Rough figures, taken from calculations and perturbed at random

[approximate DFT-HSE06] monoclinic HfO2 (space group P21/c, No. 14), nitrogen interstitial (remark: N_i can rearrange into a lower defect): (+2/+3) thermodynamic transition level above the valence band edge = 0.85 eV
[approximate DFT-HSE06] zinc-blende SiGe, oxygen interstitial complexed with silicon-site boron, ordered arrangement of the alloy atoms (remark: at or just beyond a band edge in HSE06): (−1/+1) thermodynamic transition level above the valence band edge = 0.11 eV
[approximate DFT-HSE06] monoclinic ZrO2 (space group P21/c), Hf on Zr's site next to Nb on Zr's site: (−1/0) thermodynamic transition level above the valence band edge = 4.86 eV
[approximate DFT-HSE06] wurtzite GaN, gallium-site tin complexed with nitrogen-site sulfur: (+1/+2) thermodynamic transition level above the valence band edge = 2.8 eV
[approximate DFT-HSE06] wurtzite AlN, aluminum-site silicon complexed with aluminum-site magnesium: (0/+1) thermodynamic transition level above the valence band edge = -0.07 eV
[approximate DFT-HSE06] α-quartz SiO2 (space group P3221), Al on Si's site next to C on O's site (remark: Al_Si–C_O(0) has rearranged away from the named sites): (0/+1) thermodynamic transition level above the valence band edge = 3.49 eV
[approximate DFT-HSE06] alpha-Al2O3 (space group R-3c, No. 167), oxygen vacancy complexed with aluminum-site magnesium (remark: at or just beyond a band edge in HSE06): (−3/−1) thermodynamic transition level above the valence band edge = 8.41 eV
[approximate DFT-HSE06] β-Ga2O3, gallium-site beryllium complexed with gallium-site beryllium: (−2/−1) thermodynamic transition level above the valence band edge = 1.52 eV